Machine-learning estimates, not calculations

Q: What does ML-predicted r2SCAN+rVV10 give for P21/c Ba3As14(010) on C2/c LaNbO4(110)?
A: The work of separation is 0.43 J/m².

Task: estimate the ML-predicted r2SCAN+rVV10 result for Fm-3m Au(111) on F-43m TmNiSb(110) (remark: this method failed a lab check: work of separation).
Answer: work of separation 2.16 J/m²

Q: What does ML-predicted r2SCAN+rVV10 give for γ′-Cu$_{3}$Al(021) on a cubic RuAl(100) substrate?
A: The work of separation is 4.27 J/m².

Q: What does ML-predicted r2SCAN+rVV10 give for cubic Cs$_{2}$TeBr$_{6}$(100) on a cubic PbTiO$_{3}$(100) substrate?
A: The work of separation is 0.21 J/m².

Q: What does ML-predicted r2SCAN+rVV10 give for C15 YPt$_{2}$(100) on a ferroelectric orthorhombic ZrO$_{2}$(110) substrate (remark: this method failed a lab check: work of separation)?
A: The work of separation is 2.27 J/m².

Task: estimate the ML-predicted r2SCAN+rVV10 result for rhombohedral B(10$\bar{1}$1) on a β-TeO$_{3}$(10$\bar{1}$1) substrate.
Answer: work of separation 4.23 J/m²

Q: What does ML-predicted r2SCAN+rVV10 give for I4/mmm WSi2(110) on P63/mcm Hf5Al3N(10-11)?
A: The work of separation is 3.3 J/m².

Task: estimate the ML-predicted r2SCAN+rVV10 result for Cmc21 Si2N2O(100) on P42/mnm FeF2(101).
Answer: work of separation 2.54 J/m²

Q: What does ML-predicted r2SCAN+rVV10 give for tetragonal VNi$_{3}$(001) on a cubic Na$_{2}$Se(111) substrate (remark: this method failed a lab check: work of separation)?
A: The work of separation is 0.65 J/m².

Q: What does ML-predicted r2SCAN+rVV10 give for P-3m1 La2O2Se(0001) on P63/mmc LaSeF(0001)?
A: The work of separation is 1.1 J/m².

Q: What does ML-predicted r2SCAN+rVV10 give for hexagonal Zr(0001) on a bcc K(111) substrate?
A: The work of separation is 0.99 J/m².

Q: What does ML-predicted r2SCAN+rVV10 give for P4/mmm NbIr(110) on Pm-3m Ni3Si(100)?
A: The work of separation is 5.36 J/m².

Task: estimate the ML-predicted r2SCAN+rVV10 result for orthorhombic Nb$_{3}$B$_{4}$(001) on a tetragonal Ti$_{5}$Si$_{4}$(001) substrate.
Answer: work of separation 4.28 J/m²

Task: estimate the ML-predicted r2SCAN+rVV10 result for MoSi2-type TaNi$_{2}$(112) on a cubic RbCl(100) substrate (remark: this method failed a lab check: work of separation).
Answer: work of separation 1.19 J/m²

Q: What does ML-predicted r2SCAN+rVV10 give for antifluorite Ir$_{2}$P(100) on a cubic La(100) substrate?
A: The work of separation is 4.53 J/m².

Task: estimate the ML-predicted r2SCAN+rVV10 result for rhombohedral Ga$_{2}$O$_{3}$(0001) on a tetragonal Sr$_{4}$P$_{2}$O(101) substrate.
Answer: work of separation 2.08 J/m²

Task: estimate the ML-predicted r2SCAN+rVV10 result for rhombohedral LiPb(11$\bar{2}$0) on a tetragonal BaO$_{2}$(001) substrate (remark: this method failed a lab check: work of separation).
Answer: work of separation 0.56 J/m²

Q: What does ML-predicted r2SCAN+rVV10 give for FeB-type ZrGe(110) on a hexagonal Mg(10$\bar{1}$0) substrate?
A: The work of separation is 1.56 J/m².

Q: What does ML-predicted r2SCAN+rVV10 give for orthorhombic SrSn(001) on a fcc Cu(100) substrate?
A: The work of separation is 1.75 J/m².

Task: estimate the ML-predicted r2SCAN+rVV10 result for Fm-3m InTe(110) on P-3m1 Ag2BaS2(0001) (remark: this method failed a lab check: work of separation).
Answer: work of separation 0.65 J/m²

Q: What does ML-predicted r2SCAN+rVV10 give for orthorhombic SrRuO$_{3}$(010) on a fcc Pt(110) substrate?
A: The work of separation is 2.49 J/m².

Task: estimate the ML-predicted r2SCAN+rVV10 result for cubic TbHg(111) on a hexagonal YB$_{2}$(10$\bar{1}$1) substrate.
Answer: work of separation 2.33 J/m²

Task: estimate the ML-predicted r2SCAN+rVV10 result for the CoAl(110)/MoN-terminated MoN(11$\bar{2}$0) interface (remark: this method has passed no lab check, and failed one on pairs that react).
Answer: work of separation 3.28 J/m²

Q: What does ML-predicted r2SCAN+rVV10 give for Fm-3m CoSi2(111) on P-3m1 CaMg2As2(0001) (remark: this method failed a lab check: work of separation)?
A: The work of separation is 1.35 J/m².